# A fitted model's guesses for real and hypothetical materials (not simulated directly)

orthorhombic Ge4TlS2 (Cmcm) by ML-r²SCAN+rVV10 => ΔEf -0.18 eV per atom
orthorhombic Nd2CuCeSe5 (Pnma) by ML-r²SCAN+rVV10 (remark: without LO-TO splitting) => maximum zone-center phonon frequency (no LO-TO splitting) 225 cm^-1
Sb (0001)/Hf-terminated SrHfO3 (010) interface by ML-r²SCAN+rVV10 (remark: this method failed a lab check) => ideal work of separation (W_sep) 0.43 J m-2
PbPr2Si2S8 (P2221) by an ML model of an optimally tuned hybrid with spin-orbit coupling (remark: 4f levels left out) => estimated band gap 3.47 eV
Si0.97Sc0.03O1.99 glass by ML-r2SCAN (remark: a learned potential made the glass) => estimated gap with tail states 5.20 eV
In0.8125Ga0.1875As0.1875P0.6875Sb0.125/Al0.375Ga0.625As0.5625Sb0.4375 on InAs0.125P0.875(110) by ML-HSE06+SOC (remark: this method failed a lab check) => barrier height for holes going from In0.8125Ga0.1875As0.1875P0.6875Sb0.125 to Al0.375Ga0.625As0.5625Sb0.4375 -0.28 eV
monoclinic ScSb3Se6 (P2_1/m) by ML-r²SCAN+D4 => modulus of rigidity 12.6 GPa
tetragonal Y3PtTa2 (P4/mmm) by ML-r2SCAN => ΔEf -0.24 eV per atom
orthorhombic Mn2FeSn (Immm) by ML-r2SCAN => Drude plasma energy ħΩ_p 3.22 eV
two-layer V2SnSe6 by ML-r²SCAN+rVV10 (remark: this method failed a lab check) => interfacial work of separation 0.328 J m-2
monoclinic Nd2MgSiO6 (P2_1/c) by ML-HSE06 (remark: without LO-TO splitting) => maximum zone-center phonon frequency (no LO-TO splitting) 771 cm^-1
orthorhombic ZrGa3(011) surface (Pmmn) by ML-r²SCAN+rVV10 => workfunction 4.48 eV
hexagonal NiAl2PbSb2 (P6_3/mmc) by ML-r2SCAN => modulus of rigidity 24.5 GPa
cubic thulium disilicate (Fd-3m), 300 K by ML-r2SCAN => isotopically pure κph 6.5 W/(m·K)
triclinic Ac(HF)(BF4)2F (P-1) by ML-r2SCAN => ΔEf -3.31 eV per atom
tetragonal Ga2TeSe2 (I4_1md) by ML-HSEsol => estimated band gap 2.54 eV
amorphous Al52Ti34Y14 oxide by an ML model of a learned potential => density (d) 3.87 g/cm3
monoclinic Ga7FeSe16 (C2/m) by ML-r²SCAN and r²SCAN+rVV10 => static dielectric constant κ 16.5
Al0.31Sr0.27Zr0.24Y0.18O1.48 glass by ML-r²SCAN+rVV10 (remark: a learned potential made the glass) => elastic modulus 96 GPa
triclinic MgZnNiMnTi4O12 (P1) by ML-r²SCAN+U+rVV10 => estimated band gap 2.39 eV
orthorhombic Tl2BeF4 (001)/cubic GaAs (100) interface by ML-r²SCAN+rVV10 with HSE06 band edges => barrier height for holes going from Tl2BeF4 to GaAs -3.25 eV
monoclinic C15H10CsNO4 (P2_1) by ML-r²SCAN+rVV10 => effective mass of electrons 8.6 m0
Si0.65Sr0.24Al0.11O1.7 glass by ML-r²SCAN+rVV10 (remark: a learned potential made the glass) => energy of formation -3.12 eV per atom
triclinic K2Rb4Cd2CuF12 (P1) by ML-r²SCAN+U+rVV10 => effective mass of a hole (m*h) 12.1 m0
FeAgC (P21/m) by ML-HSE06 => estimated band gap 0.00 eV
β-Mo2N (101)/fergusonite GdNbO4 (010) by ML-r²SCAN+rVV10 (remark: this method failed a lab check) => separation work 1.91 J m-2
β-Ga1.5Al0.5O3/β-In0.5Al0.5GaO3 heterojunction on β-AlIn0.25Ga0.75O3(−201) by an ML model of a dielectric-dependent hybrid+SOC (remark: this method failed a lab check) => barrier height for electrons going from β-Al0.5Ga1.5O3 to β-Al0.5In0.5GaO3 -0.25 eV
monoclinic P11H9NBe4 (P2_1) by ML-r²SCAN+rVV10 => effective mass of a hole (m*h) 2.12 m0
Na2SiSe3 (P31c) by ML-r2SCAN => isotropic average of the lattice thermal conductivity tensor at room temperature without isotopic disorder (phonon Boltzmann equation, r2SCAN meta-GGA) 0.58 W/(m·K)
Sn2SiSe4 (P21/c), (10-2) surface by ML-r2SCAN => ionization potential 5.33 eV
rhombohedral BaLaGaZrO6 (R3c) by ML-r²SCANh (remark: without LO-TO splitting) => maximum zone-center phonon frequency (no LO-TO splitting) 774 cm^-1
tetragonal ZnGa4Te5 (I-4) by ML-r2SCAN => modulus of rigidity 21.7 GPa